Surrogate-model predictions

[ML-r2SCAN+rVV10] Fm-3m VN(100) on Pm-3m KHgF3(110) (remark: this method failed a lab check: work of separation): ideal work of separation (W_sep) = 1.99 J/m2